InₓAl₁₋ₓAs (x = 0.4375)/InₓGa₁₋ₓSb (x = 0.1875) interface on GaAs₀.₅Sb₀.₅(001) / ML-HSE06+SOC (remark: this method failed a lab check) / E_v(In₀.₄₃₇₅Al₀.₅₆₂₅As) - E_v(In₀.₁₈₇₅Ga₀.₈₁₂₅Sb) -1.25 eV
In0.8125Al0.1875P/In0.0625Ga0.9375As on In0.5Ga0.5P(001) / ML-HSE06+SOC (remark: this method failed a lab check) / E_v(In₀.₈₁₂₅Al₀.₁₈₇₅P) - E_v(In₀.₀₆₂₅Ga₀.₉₃₇₅As) -0.48 eV
GaAs₁₋ₓPₓ (x = 0.8125)/In₀.₀₆₂₅Al₀.₀₆₂₅Ga₀.₈₇₅P interface on AlAs₀.₈₇₅P₀.₁₂₅(001) / ML-HSE06+SOC (remark: this method failed a lab check) / E_v(GaAs₀.₁₈₇₅P₀.₈₁₂₅) - E_v(In₀.₀₆₂₅Al₀.₀₆₂₅Ga₀.₈₇₅P) 0.11 eV
AlSb/In₀.₃₇₅Al₀.₆₂₅As₀.₈₇₅Sb₀.₁₂₅ interface on In₀.₆₂₅Al₀.₃₇₅As(001) / ML-HSE06+SOC (remark: this method failed a lab check) / E_v(AlSb) - E_v(In₀.₃₇₅Al₀.₆₂₅As₀.₈₇₅Sb₀.₁₂₅) 0.54 eV
Al0.875Ga0.125As0.875P0.125/In0.25Ga0.75As0.125P0.875 on GaAs(001) / ML-HSE06+SOC (remark: this method failed a lab check) / E_v(Al₀.₈₇₅Ga₀.₁₂₅As₀.₈₇₅P₀.₁₂₅) - E_v(In₀.₂₅Ga₀.₇₅As₀.₁₂₅P₀.₈₇₅) -0.20 eV
AlₓGa₁₋ₓSb (x = 0.6875)/HgₓZn₁₋ₓTe (x = 0.1875) interface on InP(001) / ML-HSE06+SOC (remark: this method failed a lab check) / E_v(Al₀.₆₈₇₅Ga₀.₃₁₂₅Sb) - E_v(Hg₀.₁₈₇₅Zn₀.₈₁₂₅Te) 0.36 eV
AlAs/GaP₁₋ₓSbₓ (x = 0.5) interface on GaAs(001) / ML-HSE06+SOC (remark: this method failed a lab check) / E_v(AlAs) - E_v(GaP₀.₅Sb₀.₅) -1.02 eV
InₓAl₁₋ₓP (x = 0.5)/AlₓGa₁₋ₓAs (x = 0.125) interface on InP(001) / ML-HSE06+SOC (remark: this method failed a lab check) / E_v(In₀.₅Al₀.₅P) - E_v(Al₀.₁₂₅Ga₀.₈₇₅As) -0.66 eV
InₓGa₁₋ₓAs (x = 0.375)/In₀.₅Al₀.₅As₀.₆₂₅P₀.₃₇₅ interface on InP(001) / ML-HSE06+SOC (remark: this method failed a lab check) / E_v(In₀.₃₇₅Ga₀.₆₂₅As) - E_v(In₀.₅Al₀.₅As₀.₆₂₅P₀.₃₇₅) 0.41 eV
MgS/InₓGa₁₋ₓP (x = 0.9375) interface on GaAs₀.₃₇₅Sb₀.₆₂₅(110) / ML-HSE06+SOC (remark: this method failed a lab check) / E_v(MgS) - E_v(In₀.₉₃₇₅Ga₀.₀₆₂₅P) -1.86 eV
InAs₁₋ₓPₓ (x = 0.1875)/InₓAl₁₋ₓAs (x = 0.5) interface on GaSb(001) / ML-HSE06+SOC (remark: this method failed a lab check) / E_v(InAs₀.₈₁₂₅P₀.₁₈₇₅) - E_v(In₀.₅Al₀.₅As) 0.06 eV
CdSe₁₋ₓTeₓ (x = 0.6875)/Hg₀.₆₈₇₅Zn₀.₃₁₂₅Se₀.₀₆₂₅Te₀.₉₃₇₅ interface on CdTe(001) / ML-HSE06+SOC (remark: this method failed a lab check) / E_v(CdSe₀.₃₁₂₅Te₀.₆₈₇₅) - E_v(Hg₀.₆₈₇₅Zn₀.₃₁₂₅Se₀.₀₆₂₅Te₀.₉₃₇₅) -0.44 eV
In₀.₂₅Al₀.₇₅As₀.₄₃₇₅Sb₀.₅₆₂₅/Hg₀.₃₁₂₅Mg₀.₆₈₇₅S₀.₈₇₅Te₀.₁₂₅ interface on ZnTe(001) / ML-HSE06+SOC (remark: this method failed a lab check) / E_v(In₀.₂₅Al₀.₇₅As₀.₄₃₇₅Sb₀.₅₆₂₅) - E_v(Hg₀.₃₁₂₅Mg₀.₆₈₇₅S₀.₈₇₅Te₀.₁₂₅) 1.16 eV
InP/In₀.₇₅Al₀.₂₅As₀.₄₃₇₅P₀.₅₆₂₅ interface on In₀.₅Al₀.₅As(001) / ML-HSE06+SOC (remark: this method failed a lab check) / E_v(InP) - E_v(In₀.₇₅Al₀.₂₅As₀.₄₃₇₅P₀.₅₆₂₅) -0.09 eV
In₀.₉₃₇₅Al₀.₀₆₂₅As₀.₈₇₅P₀.₁₂₅/InₓGa₁₋ₓAs (x = 0.25) interface on In₀.₃₇₅Al₀.₆₂₅As(001) / ML-HSE06+SOC (remark: this method failed a lab check) / E_v(In₀.₉₃₇₅Al₀.₀₆₂₅As₀.₈₇₅P₀.₁₂₅) - E_v(In₀.₂₅Ga₀.₇₅As) 0.04 eV
Al0.9375Ga0.0625Sb/In0.4375Ga0.5625As on InAs(001) / ML-HSE06+SOC (remark: this method failed a lab check) / E_v(Al₀.₉₃₇₅Ga₀.₀₆₂₅Sb) - E_v(In₀.₄₃₇₅Ga₀.₅₆₂₅As) 0.06 eV